Within ML-r2SCAN+rVV10, Ir(111) on TiC(001) (rock salt structure) (remark: this method failed a lab check) is found to have an interface separation energy of 3.6 J/m².

Mn13Tl2H8Pb2N6O12 (P21/c) was studied in ML-r2SCAN+rVV10, where its K0 equals 50 GPa.